## As₃P₂SbY₆ [No. 12]
ML-r²SCAN+rVV10 results
reflectance at 650 nm: 36.9 %

## Mg2Ca3Au3 [Pmmm]
ML-DFT-r2SCAN results
reflectance at 650 nm: 75.3 %

## NbTl3Cu12Se11 [Pmm2]
ML-DFT-r2SCAN results
reflectance at 650 nm: 34.5 %

## As₂Be₃Y [No. 164]
ML-DFT-r2SCAN results
reflectance at 650 nm: 35.6 %

## Zr8ScGaPd6Au3 [P6/mmm]
ML-DFT-r2SCAN results
reflectance at 650 nm: 56.8 %

## Hf₂IrPtRu₆Te₄ [No. 191]
ML-DFT-r2SCAN results
reflectance at 650 nm: 53.6 %

## AgAs₃Hf₄ [No. 166]
ML-DFT-r2SCAN results
reflectance at 650 nm: 52.1 %

## CrLaTi [No. 139]
ML-DFT-r2SCAN results
reflectance at 650 nm: 58.0 %

## Cr₈InNb₇Sc₈Ta₈ [No. 216]
ML-DFT-r2SCAN results
reflectance at 650 nm: 57.2 %

## CaPt₂Sr [No. 38]
ML-DFT-r2SCAN results
reflectance at 650 nm: 41.7 %

## Fe2MnNbPt2Al2 [P-4m2]
ML-DFT-r2SCAN results
reflectance at 650 nm: 52.2 %

## CuNiRhTi [No. 47]
ML-DFT-r2SCAN results
reflectance at 650 nm: 66.9 %

## CGe₆V₁₀ [No. 162]
ML-DFT-r2SCAN results
reflectance at 650 nm: 53.8 %

## Cu₆La₂Y₅Zr [No. 10]
ML-DFT-r2SCAN results
reflectance at 650 nm: 56.7 %

## Ag₅Si [No. 2]
ML-DFT-r2SCAN results
reflectance at 650 nm: 70.6 %

## GaHf₅O₈ [No. 12]
ML-DFT-r2SCAN results
reflectance at 650 nm: 32.5 %

## VPd4Pt4 [I4/mmm]
ML-DFT-r2SCAN results
reflectance at 650 nm: 74.9 %

## Au₁₆Ca₁₂Ga₄Pd₆Ti₅ [No. 123]
ML-DFT-r2SCAN results
reflectance at 650 nm: 59.0 %

## Pd₃Si₄Zn₄ [No. 71]
ML-DFT-r2SCAN results
reflectance at 650 nm: 58.8 %

## Fe6InTi [P4/mmm]
ML-DFT-r2SCAN results
reflectance at 650 nm: 59.5 %

## InSe₈Zr₄ [No. 12]
ML-DFT-r2SCAN results
reflectance at 650 nm: 35.0 %

## Ba₂Ga₃Ni₅Ta [No. 2]
ML-r²SCAN+rVV10 results
reflectance at 650 nm: 52.7 %

## Sc14Fe3CoTeS3 [P1]
ML-DFT-r2SCAN results
reflectance at 650 nm: 49.1 %

## In₄IrO [No. 51]
ML-DFT-r2SCAN results
reflectance at 650 nm: 49.7 %